PbTiO3/CaZrO3 on PrScO3(001); an ML model of a dielectric-dependent hybrid + SOC (remark: this method failed a lab check); electron barrier from the first layer into the second: 2.3 eV